# Output of a DFT surrogate for real and hypothetical materials (not calculations)

We ran ML-HSE06 on the (100) face of In3AlP4 [P-43m, No. 215] (from the bulk band edges) and found that its ionization potential is 5.2 eV.